## copper platinum boride (CuPtB) (Cmcm), (131) slab
ML-DFT-r2SCAN results
work function φ: 5.17 eV

## 1L-ZrSe3 contacted by In(101)
ML-r²SCAN+rVV10 with HSE06 band edges results
remark: this method failed a lab check
n-type Schottky barrier: 0.36 eV

## Lu3Hf/a-HfO2 gate stack
ML-DFT-r2SCAN results
remark: a learned potential made the glass
unrelaxed interfacial separation energy per unit area: 4.14 J m-2

## Bi2Mg4O9 (P-3c1), (0001) surface
ML-DFT-r2SCAN results
H adsorption energy (r2SCAN): -1.18 eV

## InAs(100) contacted by Mg
ML-DFT-r2SCAN results
interface energy per unit area: -0.39 J m-2

## melt-quenched amorphous Fe71Hf29
ML-DFT-r2SCAN results
remark: a learned potential made the glass
formation energy per atom: 0.00 eV/atom

## La2Sn5 on SiGe(001)
ML-r²SCAN with HSE06 band edges results
remark: this method failed a lab check
n-type Schottky barrier: 0.49 eV

## Tb2SeO (01-12) surface (R3m)
ML-DFT-r2SCAN results
adsorption energy of H2O calculated with the r²SCAN functional: -1.29 eV

## Ba(IO3)2 (barium iodate) (P21/c)
ML-DFT-r2SCAN results
clamped-ion permittivity ε∞ computed with the r2SCAN functional: 3.49

## I4/mmm Rb2CaH4(001) on R-3 CrGeTe3(0001)
ML-r²SCAN+rVV10 results
remark: this method failed a lab check
work of interfacial separation: 0.22 J m-2

## WNi14Al (P4/mmm), (110) surface
ML-RPBE results
work function φ: 4.46 eV

## SrBiON (C2)
ML-DFT-r2SCAN results
conduction-band effective mass: 0.47 m₀